According to ML-r²SCAN+rVV10 with HSE06 band edges, Ni(001) on ScPO4(100) (zircon structure) has an electron barrier of 2.20 eV. At the ML-r²SCAN+rVV10 with HSE06 band edges level, CuAu(101) on magnesium silicon nitride (100) shows an electron barrier of 3.54 eV. According to ML-r²SCAN+rVV10 with HSE06 band edges, tin(100) on bismuth oxide (010) has an electron barrier of 1.03 eV. At the ML-r²SCAN+rVV10 with HSE06 band edges level, vanadium(110) on Sn-terminated strontium stannate (010) shows an electron barrier of 0.07 eV. According to ML-r²SCAN+rVV10 with HSE06 band edges, cadmium(0001) on quartz-structured germanium dioxide (0001) has an electron barrier of 0.18 eV. According to ML-r²SCAN+rVV10 with HSE06 band edges, Os(0001) on YAlO3(100) (orthorhombic perovskite structure) has an electron barrier of 3.53 eV. At the ML-r²SCAN+rVV10 with HSE06 band edges level, titanium aluminide (101) on potassium bromide (110) shows an electron barrier of 1.38 eV. At the ML-r²SCAN+rVV10 with HSE06 band edges level, palladium(111) on zinc tungstate (010) shows an electron barrier of 1.12 eV.